{"formula": "ordered In0.5Al0.5P", "sg": "R3m", "case": "tin-on-indium substitution", "xc": "ML-HSE", "remark": "further charges may be stable", "(+1/0) CTL above the VBM [eV]": 2.1}